The numbers that follow are not calculations or measurements: all are machine-learned estimates of what the specified method would give. Some random noise has been added.

ML-estimated r2SCAN+rVV10 puts the separation energy per unit area (after relaxation, impurity kept on the side that minimizes the energy) for the Al3Sc(111)/yttrium oxyfluoride (0001) (rhombohedral oxyfluoride structure) junction incorporating 0.58 ML of boron (remark: this method failed a lab check: a work of adhesion's change between two substrates) at about 0.44 J/m^2.
The ML-estimated r2SCAN+rVV10 functional places the relaxed work of separation (cost per unit area of detaching the film, with the impurity on the more favourable face) for the ruthenium aluminide (110)/B-terminated zirconium diboride (0001) (aluminium diboride structure) boundary decorated with an amount of fluorine equivalent to 1/2 ML (remark: this method has passed no lab check, and failed one on pairs that react) at 1.3 J/m^2.
The interfacial work of separation for the vanadium(110)-on-Zr-terminated zirconium tin carbide (0001) (211 MAX structure) interface carrying 9.2 atoms of magnesium per square nanometre (remark: this method has passed no lab check, and failed one on pairs that react), according to ML-estimated r2SCAN+rVV10, is 2.4 J/m^2.
The ML-estimated r2SCAN meta-GGA relaxed work of adhesion for the interface between cobalt aluminide (110) and WSi-terminated pentatungsten trisilicide (110) (W5Si3 structure) containing chlorine at a dose of 4.5e14 cm^-2 (remark: not checked against measurements) is 0.4 J/m^2.
Entry for the nickel(111)-on-alumina(11-20) (corundum structure) interface carrying carbon at 0.50 monolayer coverage (remark: this method failed a lab check: a work of adhesion's change between two substrates): ML-estimated r2SCAN+rVV10 work of separation (relaxed separated slabs minus the joined interface, per unit area, with the impurity on its preferred side) = 0.68 J/m^2.
With exchange and correlation described by ML-estimated r2SCAN meta-GGA, the relaxed film-substrate work of separation for aluminum fluoride (01-12) (rhombohedral trifluoride structure) coated with gold(111), with chlorine at an areal density of 9.0 nm^-2 at the boundary (remark: not checked against measurements) is about 0.17 J/m^2.
ML-estimated r2SCAN meta-GGA interfacial work of separation (both surfaces relaxed, impurity retained by the one that binds it more strongly) for nickel(111) bonded to PtCoO2(01-12) (delafossite structure) with 1.3e15 atoms/cm² of boron in between (remark: not checked against measurements): 2.6 J/m^2.
For the relaxed separation work for calcium(001) in contact with B-terminated zirconium diboride (0001) (aluminium diboride structure) across an interface containing an amount of hydrogen equivalent to 1 ML (remark: not checked against measurements), the ML-estimated r2SCAN meta-GGA value is about 2.39 J/m^2.
The ML-estimated r2SCAN+rVV10 data give the work of separation after relaxation for a film of nickel(001) on Ta-terminated tantalum nitride (0001) (ε-TaN structure) with 1.3e15 chromium atoms per square centimetre at the interface (remark: this method has passed no lab check, and failed one on pairs that react) as 5.0 J/m^2.
Entry for the cobalt(0001)/PtCoO2(01-12) (delafossite structure) junction incorporating hydrogen at a coverage of 2/3 ML (remark: this method has passed no lab check, and failed one on pairs that react): ML-estimated r2SCAN+rVV10 relaxed separation work (lower of the values for leaving the impurity on the film or on the substrate) = 1.23 J/m^2.
